Estimates, from a fitted model

Columns: ML-estimated work function [electron-volts]; ML-estimated atomic volume [Å³/atom]; ML-estimated formation enthalpy [eV per atom]; ML-estimated characteristic Debye temperature [kelvin]
Pd3In2S2 4.7 18.3 -0.58 220
CaIn2Te4 5.0 34 -0.78 160
ZnPtO2 5.4 11.5 -1.09 350
GeF6 7.5 14.4 -1.97 230
BaFeSeCl 3.3 25 -1.70 220
Fe4V2O11 5.6 11.5 -1.97 520
P0.9958Na0.0042 4.3 20 -0.03 300
ZrS1.04Se0.96 5.3 24 -1.65 240
La0.3Ca0.7B6 2.6 10.0 -0.44 890
Ba0.64Sr0.36B6 3.2 11.0 -0.47 800
TlSbP2Se6 5.1 27 -0.25 160
Zr3Ti 3.9 22 -0.05 280
La0.7Sr0.3B6 2.5 10.3 -0.49 790
Mn0.9Fe0.1 4.5 12.5 -0.06 420
H6PdCNCl3 (space group Pc, no. 7) 5.2 13.1 -0.49 220
CaCo2Sb2 4.4 19.5 -0.45 260
Yb2P 2.7 26 -1.10 220
ScTiZn3 4.2 16.6 -0.38 360
Ti6Ba 2.9 21 0.05 280
boron diselenide 5.0 23 -0.22 180
BaP2S6 4.8 25 -0.91 220
ScS2 4.7 19.7 -1.80 390
RhFeO3 5.5 10.2 -1.34 500
IrTe1.84S0.16 5.2 23 -0.32 230